Estimated by a model fitted to DFT

[surrogate r2SCAN+rVV10] ZrRh3(100) (Pm-3m) deposited on Ta4AlC3(0001) (P6_3/mmc): interfacial work of separation = 5.91 J/m^2
[surrogate r2SCAN+rVV10] Pm-3m MgPd(110) on Fd-3m LuRh2(100): interfacial work of separation = 2.94 J/m^2
[surrogate r2SCAN+rVV10] SrSn2As2(0001) (R-3m) deposited on HfGe2(021) (Cmcm): interfacial work of separation = 0.77 J/m^2
[surrogate r2SCAN+rVV10] PrHg(111) (Pm-3m) deposited on Ru(10-11) (P6_3/mmc): interfacial work of separation = 3.44 J/m^2